ML-HSE06 with spin–orbit coupling predicts that the junction between AlP₀.₁₈₇₅Sb₀.₈₁₂₅ and In₀.₈₁₂₅Al₀.₁₈₇₅As, strained to InAs₀.₃₇₅P₀.₆₂₅ (001) (remark: this method failed a lab check) has an electron barrier from the first layer into the second of -0.9 eV.
ML-HSE06 with spin–orbit coupling gives Cd0.0625Mg0.9375S/Si0.28125Ge0.65625Sn0.0625 on Ge0.90625Sn0.09375(001) (remark: this method failed a lab check) an electron barrier from the first layer into the second of -0.4 eV.
ML-HSE06 with spin–orbit coupling gives the junction between In₀.₂₅Al₀.₇₅Sb and In₀.₅Al₀.₅As₀.₅₆₂₅Sb₀.₄₃₇₅, strained to GaSb (001) (remark: this method failed a lab check) an electron barrier from the first layer into the second of -0.6 eV.
ML-HSE06 with spin–orbit coupling gives the junction between AlAs₀.₁₂₅Sb₀.₈₇₅ and In₀.₅Ga₀.₅As₀.₈₇₅Sb₀.₁₂₅, strained to InAs (001) (remark: this method failed a lab check) an electron barrier from the first layer into the second of -1.2 eV.
ML-HSE06 with spin–orbit coupling gives In0.6875Ga0.3125As0.5P0.5/In0.4375Al0.5625As0.3125P0.1875Sb0.5 on InAs(001) (remark: this method failed a lab check) an electron barrier from the first layer into the second of 0.8 eV.
ML-HSE06 with spin–orbit coupling predicts that the junction between In₀.₇₅Ga₀.₂₅As₀.₄₃₇₅P₀.₅₆₂₅ and Al₀.₄₃₇₅Ga₀.₅₆₂₅As, strained to GaAs (110) (remark: this method failed a lab check) has an electron barrier from the first layer into the second of 0.6 eV.
ML-HSE06 with spin–orbit coupling gives the junction between CdS₀.₀₆₂₅Se₀.₉₃₇₅ and GaSb, strained to ZnTe (001) (remark: this method failed a lab check) an electron barrier from the first layer into the second of 0.7 eV.
ML-HSE06 with spin–orbit coupling gives the junction between InAs and GaAs₀.₆₂₅Sb₀.₃₇₅, strained to Ge (110) (remark: this method failed a lab check) an electron barrier from the first layer into the second of 0.7 eV.
ML-HSE06 with spin–orbit coupling predicts that the junction between Zn₀.₇₅Mg₀.₂₅Se and Zn₀.₃₇₅Cd₀.₆₂₅S₀.₆₂₅Se₀.₃₇₅, strained to GaAs (001) (remark: this method failed a lab check) has an electron barrier from the first layer into the second of -0.6 eV.
ML-HSE06 with spin–orbit coupling gives the junction between Zn₀.₅Cd₀.₅Se and GaSb, strained to InP (001) (remark: this method failed a lab check) an electron barrier from the first layer into the second of 0.6 eV.
ML-HSE06 with spin–orbit coupling gives the junction between Ge and ZnSe₀.₅Te₀.₅, strained to ZnTe (001) (remark: this method failed a lab check) an electron barrier from the first layer into the second of 0.9 eV.
ML-HSE06 with spin–orbit coupling gives In0.1875Al0.1875Ga0.625As/Si0.1875Ge0.8125 on GaAs(001) (remark: this method failed a lab check) an electron barrier from the first layer into the second of 0.0 eV.